{"compound": "Nb in Au at 800 K", "method": "ML-r2SCAN", "free energy of segregation to grain boundaries [eV]": -0.2}
{"compound": "tetragonal Pt4Co5(110) surface", "space_group": "I4/mmm", "method": "ML-r2SCAN", "surface energy [J/m²]": 2.0}
{"compound": "YLaAg", "space_group": "P4/nmm", "method": "ML-r2SCAN", "plasma frequency [eV]": 3.3}
{"compound": "Fe0.95C0.05 glass", "method": "ML-r2SCAN", "remark": "a learned potential made the glass; the modulus is about 15% above a fully relaxed glass's", "Young's modulus [GPa]": 149}
{"compound": "Co0.65Zr0.27Cr0.08 glass", "method": "ML-r2SCAN", "remark": "a learned potential made the glass", "formation energy [eV/atom]": 0.0}
{"compound": "amorphous Ga27Se61Te12", "method": "ML-r²SCAN+rVV10", "remark": "a learned potential made the glass", "density [g/cm³]": 4.8}
{"compound": "Hf3AsTe3", "space_group": "P21/m", "method": "ML-r²SCAN+rVV10", "energy of formation [eV per atom]": -1.0}
{"compound": "bilayer Cu3Se2O6I2", "method": "ML-r²SCAN+rVV10", "remark": "this method failed a lab check", "work of separation [J/m²]": 0.26}
{"compound": "rhombohedral WIr4Al3Mg12Ca(10-14) surface", "space_group": "R-3m", "method": "ML-r2SCAN", "surface energy [J/m²]": 1.2}
{"compound": "rhombohedral UBa3AgO6", "space_group": "R-3c", "method": "ML-HSE06", "estimated band gap [eV]": 3.6}
{"compound": "Sr3PdAg", "space_group": "P21/c", "system": "(11-1) surface", "method": "ML-RPBE", "adsorption energy of COOH by RPBE [eV]": -1.7}
{"compound": "tetragonal Sn3Cr2Sc2Zr8C8Se3(210) surface", "space_group": "P4mm", "method": "ML-LDA", "surface energy [J/m²]": 1.7}
{"compound": "In0.375Ga0.625As0.375P0.625–ZnSe0.5625S0.4375 heterointerface grown on GaAs(001)", "method": "ML-HSE06+SOC", "remark": "this method failed a lab check", "electron barrier from the first layer into the second [eV]": 0.2}
{"compound": "triclinic VTaCa3Ba3B2S14", "space_group": "P-1", "method": "ML-r²SCAN+rVV10", "mean electron mass [electron masses]": 5}
{"compound": "monoclinic ZnMg2O3", "space_group": "C2/c", "method": "ML-r2SCAN", "remark": "without LO-TO splitting", "top optical phonon [cm⁻¹]": 594}
{"compound": "Y2Sc2SnSiO", "space_group": "C2/m", "system": "(100) surface", "method": "ML-RPBE", "adsorption energy of O by RPBE [eV]": -2.1}
{"compound": "cubic Pt2HfMg3", "space_group": "Fd-3m", "method": "ML-r2SCAN", "plasma frequency [eV]": 2.6}
{"compound": "Zr3Al", "space_group": "Pm-3n", "system": "(100) surface", "method": "an ML model of the study of adsorption in HSE06+D4 (starting from r²SCAN+rVV10's structures)", "adsorption energy of CO by HSE06+D4 [eV]": -3.4}
{"compound": "In0.9375Ga0.0625As0.9375Sb0.0625–Mg0.875Cd0.125Se heterointerface grown on InP(001)", "method": "ML-HSE06+SOC", "remark": "this method failed a lab check", "hole barrier from the first layer into the second [eV]": 1.8}
{"compound": "orthorhombic Ru6Nb7B8(100) surface", "space_group": "Immm", "method": "ML-r2SCAN", "work function [eV]": 4.3}
{"compound": "melt-quenched amorphous 54.5TiO₂-31.8TeO₂-13.6Al₂O₃ (mol%)", "method": "ML-r2SCAN", "remark": "a learned potential made the glass", "static dielectric constant": 20}
{"compound": "Al3Sc(111) on ReB2(11−20) (rhenium diboride structure)", "method": "ML-r²SCAN+rVV10", "remark": "this method failed a lab check", "work of separation [J/m²]": 4.1}
{"compound": "orthorhombic Pt11ZnMn2Mg2", "space_group": "Pmma", "method": "ML-r2SCAN", "bulk modulus [GPa]": 202}
{"compound": "CuAl2 on GaN(10-10)", "method": "ML-r²SCAN with HSE06 band edges", "remark": "this method failed a lab check", "electron barrier [eV]": 0.8}